According to ML-r²SCAN, RbHgAlF6 (space group P312) has a hole mass of 16.4 m_e.
At the ML-r2SCAN+rVV10 level, InAl3Te4 (indium aluminum telluride) (space group P6_3mc) shows a hole mass of 0.41 m_e.
At the ML-r2SCAN+rVV10 level, Mg12SbTe10I (space group Pmm2) shows a hole mass of 1.01 m_e.
According to ML-r²SCAN, barium gadolinium tantalate (space group Fm-3m) has a hole mass of 2.09 m_e.